These calculated values have been blurred a little, so none is exact

zinc-blende ZnSe, first-neighbour pair formed by Al occupying one Zn site and a vacant Zn site | approximate HSE06 (remark: the host may rearrange around Al_Zn–v_Zn(+1)) | (+1/0) level measured from the valence band maximum 0.18 eV
β-Ga2O3, single Zn atom replacing Ga adjacent to the Ti-on-Ga substitution | approximate HSE06 | (0/-1) level measured from the valence band maximum 3.91 eV
polar orthorhombic HfO2, Sc on the Hf site | approximate HSE06 (remark: the host may rearrange around Sc_Hf(+1)) | ε(+1/0) − E_V 0.96 eV
theta-Al2O3, Mg on Al's site next to a vacancy of Al | approximate HSE06 (remark: Mg_Al–v_Al(-3) may not be converged; Mg_Al–v_Al(-4) may not be converged; Mg_Al–v_Al can rearrange into a lower defect) | -3/-4 ionization level above the VBM 3.14 eV
HfZrO4 (Pc), nearest-neighbor pair of W at a Hf site and substitutional Al on the Hf sublattice, an ordered alloy | approximate HSE06 (remark: some electrons of Al_Hf–W_Hf(-4) may be the host's own; Al_Hf–W_Hf(-4) may not be converged; some electrons of Al_Hf–W_Hf(-5) may be the host's own; Al_Hf–W_Hf(-5) may not be converged) | (-4/-5) level measured from the valence band maximum 5.52 eV
zinc-blende BAs, B vacancy | approximate HSE06 (remark: at or just beyond a band edge in HSE06) | (+1/0) level measured from the valence band maximum 0.18 eV
hexagonal La2O3, N on the O sublattice as a nearest neighbour of a vacant O site | approximate HSE06 (remark: a level of N_O–v_O may be missing) | ε(+1/0) − E_V 3.56 eV
wurtzite GaN (P63mc), Fe on Ga's site next to O on N's site | approximate HSE06 | transition level above valence band (+1/0) 2.02 eV
wurtzite AlN, nearest-neighbour pair of the S-on-N substitution and substitutional S on the N site | approximate HSE06 | thermodynamic charge transition level (+2/+1) from the valence band 4.74 eV
baddeleyite (ZrO2), Sc on Zr's site next to Ti on Zr's site | approximate HSE06 | transition level above valence band (0/-1) 0.55 eV
rhombohedral LaAlO3, nitrogen at an oxygen site | approximate HSE06 | energy of the 0/-1 transition above the valence band top 1.49 eV
tetragonal rutile SnO2, Sb_Sn-V_Sn pair | approximate HSE06 (remark: the host may rearrange around Sb_Sn–v_Sn(0); Sb_Sn–v_Sn can rearrange into a lower defect) | 0/-2 level, VBM-referenced 2.03 eV
diamond cubic Si (Fd-3m), interstitial F next to a H_i interstitial | approximate HSE06 (remark: at or just beyond a band edge in HSE06) | +2/0 thermodynamic level (from VBM) 0.13 eV